Ni9Zn2Al (P4/mmm) / ML-r2SCAN / cohesive energy Ec: 4.25 eV/atom
Y₃Rh₂AuMg₃ (P6̄2m) / ML-r2SCAN / cohesive energy Ec: 4.24 eV/atom
La₂Cu (Pnma) / ML-r2SCAN / cohesive energy Ec: 4.02 eV/atom
Ba₃SrH₇ (Cmcm) / ML-r2SCAN / cohesive energy Ec: 2.74 eV/atom
Zr₁₅Nb₆Sb₆C₁₁ (P4/mmm) / ML-r2SCAN / cohesive energy Ec: 6.71 eV/atom
NbPt₂Sn (Fdd2) / ML-r2SCAN+rVV10 / cohesive energy Ec: 6.10 eV/atom
TlAs₄F₁₃ (I4̄) / ML-r2SCAN / cohesive energy Ec: 3.61 eV/atom
RbPb₂Br₃Cl₂ (P2₁/c) / ML-r2SCAN+rVV10 / cohesive energy Ec: 3.20 eV/atom
Cu₁₄Si₂Bi₃S₁₉ (Fdd2) / ML-r2SCAN+rVV10 / cohesive energy Ec: 3.91 eV/atom
NiPt₂S₄ (Fd3̄m) / ML-r2SCAN / cohesive energy Ec: 4.40 eV/atom
Y₃TaO₇ (P1) / ML-r2SCAN / cohesive energy Ec: 7.37 eV/atom
Al2Zn3Pd6Rh2Au2 (P63/mmc) / ML-r2SCAN / cohesive energy Ec: 4.08 eV/atom
Ag₂AuTaS₄ (Pmn2₁) / ML-r2SCAN+rVV10 / cohesive energy Ec: 4.33 eV/atom
BaCaAl (P2₁/m) / ML-r2SCAN+rVV10 / cohesive energy Ec: 2.84 eV/atom
La6AgZn3 (P21/m) / ML-r2SCAN / cohesive energy Ec: 3.31 eV/atom
Fr₈Rh₃As₈ (C2/m) / ML-r2SCAN+rVV10 / cohesive energy Ec: 3.14 eV/atom